Machine-learning estimates, not calculations

We ran surrogate r2SCAN+rVV10 on Fm-3m Al(100) on Pnma Fe3C(110) and found that its work of separation is 3.34 J/m². We ran surrogate r2SCAN+rVV10 on rhombohedral MoS2(0001)/orthorhombic BaAu2P4(001) and found that its work of separation is 0.32 J/m². We ran surrogate r2SCAN+rVV10 on orthorhombic Pd7Se4(100)/tetragonal Fe2B(001) and found that its work of separation is 2.88 J/m². When P63/mmc Zr(10-10) on P6/mmm HfB2(10-11) is calculated with surrogate r2SCAN+rVV10, the work of separation is 4.02 J/m². When tetragonal TiAl(001)/tetragonal Ta2B(211) is calculated with surrogate r2SCAN+rVV10, the work of separation is 4.91 J/m². We ran surrogate r2SCAN+rVV10 on Fm-3m TbAs(100) on Fd-3m Pd13Te3(100) and found that its work of separation is 2.1 J/m². We ran surrogate r2SCAN+rVV10 on tetragonal HfSiS(001)/rhombohedral ZnGeO3(0001) (remark: this method failed a lab check: work of separation) and found that its work of separation is 0.51 J/m². When P-6m2 LiPd(0001) on Fd-3m Bi2Ru2O7(111) is calculated with surrogate r2SCAN+rVV10, the work of separation is 3.74 J/m². We ran surrogate r2SCAN+rVV10 on Na(110) on YAlO3(001) (orthorhombic perovskite structure) (remark: this method failed a lab check: a work of adhesion's change between two substrates) and found that its work of separation is 0.66 J/m². When trigonal NiTe2(0001)/rhombohedral LiPb(11-20) is calculated with surrogate r2SCAN+rVV10, the work of separation is 0.77 J/m². We ran surrogate r2SCAN+rVV10 on P63/mmc CuS(0001) on Pm-3m HoRh(110) and found that its work of separation is 3.33 J/m². When C15 YPt2(110)/cubic ScB12(100) is calculated with surrogate r2SCAN+rVV10, the work of separation is 3.02 J/m². We ran surrogate r2SCAN+rVV10 on cubic PtSn2(111)/antifluorite Rh2P(111) and found that its work of separation is 1.9 J/m². We ran surrogate r2SCAN+rVV10 on P63mc CdS(10-10) on R-3m CuInO2(01-12) and found that its work of separation is 0.67 J/m². When the interface between Ir(111) and fluorite-structured NiSi2(110) is calculated with surrogate r2SCAN+rVV10 (remark: this method has passed no lab check, and failed one on pairs that react), the work of separation is 4.28 J/m². We ran surrogate r2SCAN+rVV10 on fcc Ni(100)/rhombohedral LaCuO3(01-12) and found that its work of separation is 3.79 J/m². We ran surrogate r2SCAN+rVV10 on tetragonal Zr9S2(001)/orthorhombic Ca2Sn(100) (remark: this method failed a lab check: work of separation) and found that its work of separation is 1.96 J/m². We ran surrogate r2SCAN+rVV10 on B2 ErMg(111)/orthorhombic Pd2B(010) and found that its work of separation is 3.54 J/m². When Fm-3m Pt(100) on Pnma Ru2Si(100) is calculated with surrogate r2SCAN+rVV10, the work of separation is 4.45 J/m². We ran surrogate r2SCAN+rVV10 on cubic YPd3(111)/TaN(10-11) (P-6m2) and found that its work of separation is 3.57 J/m². We ran surrogate r2SCAN+rVV10 on Pnma MgB4(001) on I-42d MgGeAs2(110) and found that its work of separation is 1.6 J/m². We ran surrogate r2SCAN+rVV10 on tetragonal NbAs(001)/tetragonal ZnGeP2(100) (remark: this method failed a lab check: work of separation) and found that its work of separation is 3.29 J/m². We ran surrogate r2SCAN+rVV10 on α-Ga(100)/CsCl-type YbIn(111) and found that its work of separation is 1.79 J/m². We ran surrogate r2SCAN+rVV10 on tetragonal Ir3Si(001)/tetragonal MnPd(001) and found that its work of separation is 4.68 J/m². We ran surrogate r2SCAN+rVV10 on Pm-3m LaB6(111) on Pm-3m LaSn3(111) and found that its work of separation is 1.16 J/m². When orthorhombic Ag3PS4(010)/rhombohedral RbLaO2(0001) is calculated with surrogate r2SCAN+rVV10, the work of separation is 0.35 J/m². We ran surrogate r2SCAN+rVV10 on tetragonal GeO2(100)/trigonal MgAl2C2(0001) and found that its work of separation is 1.25 J/m². When hexagonal AuSn(10-10)/hexagonal La(0001) is calculated with surrogate r2SCAN+rVV10, the work of separation is 2.74 J/m². When P-6m2 ZrTe(10-10) on Pm-3m LaMg(110) is calculated with surrogate r2SCAN+rVV10, the work of separation is 1.51 J/m². We ran surrogate r2SCAN+rVV10 on NiAs-type RhTe(10-10)/orthorhombic PdSe2(001) (remark: this method failed a lab check: work of separation) and found that its work of separation is 0.42 J/m². We ran surrogate r2SCAN+rVV10 on hexagonal Pt2Si3(0001)/rhombohedral Bi(01-12) and found that its work of separation is 1.49 J/m². When hexagonal Zr(10-10)/orthorhombic ZrPtGe(101) is calculated with surrogate r2SCAN+rVV10, the work of separation is 3.91 J/m².